# Learned estimates of DFT results (not calculations)

Compound	Space group	Method	Electrical resistivity at 300 K [μΩ cm]
Ti5Te4	I4/m	ML-r2SCAN meta-GGA	129
BaRh3Ga	P4mm	ML-r2SCAN meta-GGA	43
Sc11SbAs3Se3S4	Immm	ML-r2SCAN meta-GGA	39
CoInGa2	Cmcm	ML-r2SCAN meta-GGA	33
ZrCoAg12	Amm2	ML-r2SCAN meta-GGA	20
Nb3Te3Se	P63/m	ML-DFT (PBEsol)	232
W3GeSi5	P-4m2	ML-r2SCAN meta-GGA	33
Y5Ni2Al3	Cmcm	ML-DFT (PBEsol)	140